Surrogate-model predictions

Mo(110) on HfSi(111) (FeB structure) by surrogate r2SCAN+rVV10 (remark: this method has passed no lab check, and failed one on pairs that react) -> work of separation 4.31 J/m²
Zr$_{5}$Si$_{3}$ (10-10) (P6$_{3}$/mcm)/ScGe (111) (Cmcm) by surrogate r2SCAN+rVV10 -> work of separation 2.96 J/m²
Fd-3m ZrW2(100) on C2/m NbTe2(20-1) by surrogate r2SCAN+rVV10 -> work of separation 2.21 J/m²
WC (10-10) (P-6m2)/ScTe (10-11) (P6$_{3}$/mmc) by surrogate r2SCAN+rVV10 -> work of separation 2.57 J/m²
LaPd$_{3}$ (111) (Pm-3m)/CoPt (101) (P4/mmm) by surrogate r2SCAN+rVV10 -> work of separation 3.03 J/m²
LaMg$_{3}$ (111) (Fm-3m)/RbLaSe$_{2}$ (0001) (R-3m) by surrogate r2SCAN+rVV10 (remark: this method failed a lab check: work of separation) -> work of separation 0.45 J/m²
Pd$_{2}$Si (10-10) (P-62m)/RbBr (110) (Fm-3m) by surrogate r2SCAN+rVV10 (remark: this method failed a lab check: work of separation) -> work of separation 0.52 J/m²
PdHg (111) (P4/mmm)/ThIr$_{5}$ (10-10) (P6/mmm) by surrogate r2SCAN+rVV10 -> work of separation 3 J/m²
MgB$_{2}$ (10-11) (P6/mmm)/Ca$_{2}$PI (0001) (R-3m) by surrogate r2SCAN+rVV10 (remark: this method failed a lab check: work of separation) -> work of separation 0.27 J/m²
I4/mcm Ir3Si(110) on Fm-3m Th(111) by surrogate r2SCAN+rVV10 -> work of separation 5.12 J/m²
Nb$_{3}$Au (100) (Pm-3n)/HfSi (210) (Pnma) by surrogate r2SCAN+rVV10 -> work of separation 3.89 J/m²
BaCu$_{2}$O$_{2}$ (100) (I4$_{1}$/amd)/YScO$_{3}$ (110) (Pnma) by surrogate r2SCAN+rVV10 -> work of separation 1.67 J/m²
Ge (100) (Fd-3m)/SrS (100) (Fm-3m) by surrogate r2SCAN+rVV10 -> work of separation 0.62 J/m²
NbN (100) (Fm-3m)/Nb$_{3}$B$_{2}$ (110) (P4/mbm) by surrogate r2SCAN+rVV10 -> work of separation 3.25 J/m²
Pm-3n Nb3Ge(100) on Pm-3m TbHg(100) by surrogate r2SCAN+rVV10 -> work of separation 3.26 J/m²
KYS$_{2}$ (0001) (R-3m)/HfO$_{2}$ (100) (P4$_{2}$/nmc) by surrogate r2SCAN+rVV10 -> work of separation 0.3 J/m²
Fm-3m Cu(100) on Fm-3m Rb2O(110) by surrogate r2SCAN+rVV10 (remark: this method failed a lab check: work of separation) -> work of separation 0.93 J/m²
TiRu (110) (Pm-3m)/C (111) (Fd-3m) by surrogate r2SCAN+rVV10 (remark: this method failed a lab check: work of separation) -> work of separation 6.01 J/m²
Fm-3m ZrC(100) on I41/amd Mo2N(001) by surrogate r2SCAN+rVV10 -> work of separation 2.53 J/m²
NiS (11-20) (R3m)/YRh$_{2}$ (111) (Fd-3m) by surrogate r2SCAN+rVV10 -> work of separation 3.32 J/m²
ScPd$_{3}$ (110) (Pm-3m)/MnPt (110) (P4/mmm) by surrogate r2SCAN+rVV10 -> work of separation 3.62 J/m²
Nb$_{2}$GaC (0001) (P6$_{3}$/mmc)/MgRh$_{2}$O$_{4}$ (111) (Fd-3m) by surrogate r2SCAN+rVV10 (remark: this method failed a lab check: work of separation) -> work of separation 4.13 J/m²
SrH$_{2}$ (001) (Pnma)/SnTe (100) (Fm-3m) by surrogate r2SCAN+rVV10 -> work of separation 0.51 J/m²
film of Nb (110) on Ni$_{2}$Si (210) by surrogate r2SCAN+rVV10 (remark: this method has passed no lab check, and failed one on pairs that react) -> work of separation 4.37 J/m²
KLaS$_{2}$ (0001) (R-3m)/Cs$_{2}$HgO$_{2}$ (101) (I4/mmm) by surrogate r2SCAN+rVV10 -> work of separation 0.78 J/m²
BiAlO$_{3}$ (11-20) (R3c)/K$_{2}$Se (110) (Fm-3m) by surrogate r2SCAN+rVV10 -> work of separation 1 J/m²
FeAl$_{3}$Si$_{2}$ (001) (Pbcn)/NbIr$_{3}$ (100) (Pm-3m) by surrogate r2SCAN+rVV10 -> work of separation 5.49 J/m²
Cr$_{5}$B$_{3}$ (001) (I4/mcm)/Cu$_{2}$CdSnS$_{4}$ (001) (I-42m) by surrogate r2SCAN+rVV10 (remark: this method failed a lab check: work of separation) -> work of separation 3.41 J/m²
Im-3m Mo(110) on Pnnm RuAs2(101) by surrogate r2SCAN+rVV10 (remark: this method failed a lab check: work of separation) -> work of separation 3.87 J/m²
Cu2GeTe3(010) on top of Cu2ZnGeS4(110) by surrogate r2SCAN+rVV10 (remark: this method failed a lab check: work of separation) -> work of separation 0.69 J/m²
MnPS$_{3}$ (001) (C2/m)/MgCl$_{2}$ (0001) (P-3m1) by surrogate r2SCAN+rVV10 -> work of separation 0.22 J/m²
WB (001) (I4$_{1}$/amd)/LuMg (100) (Pm-3m) by surrogate r2SCAN+rVV10 -> work of separation 3.54 J/m²